## Zr6PtPb (F4132)
ML-r²SCAN results
K0: 114 GPa

## Sr3Nb6Se11 (P-3m1)
ML-r²SCAN results
clamped-ion permittivity ε∞ computed with the r2SCAN functional: 11.6

## SnNb4Te8 (F-43m)
ML-r2SCAN+rVV10 results
free-carrier plasma frequency: 1.28 eV

## Tl16Cs7PbRh8Cl48 (Cm)
ML-r²SCAN results
estimated bandgap energy: 0.07 eV

## SrAg2P2 (Imm2)
ML-r²SCAN results
ΔHf: -0.52 eV per atom

## CaNiGa2 (Cmcm)
ML-r²SCAN results
free-carrier plasma frequency: 4.93 eV

## MgSn2Te3 (Fddd)
ML-r²SCAN results
CBM effective mass: 0.213 m₀

## junction between GaAs0.8125P0.1875 and In0.875Ga0.125P grown on GaAs(110)
ML-HSE06 with spin–orbit coupling results
remark: this method failed a lab check
conduction band lineup (In0.875Ga0.125P measured from GaAs0.8125P0.1875): -0.12 eV